## tetragonal RbNbO3 (I4/mcm)
ML-HSE06 results
predicted band gap: 3.3 eV

## trigonal Cs2NaMnH6 (P3m1)
ML-r2SCAN+U and HSE06 results
electronic permittivity: 2.9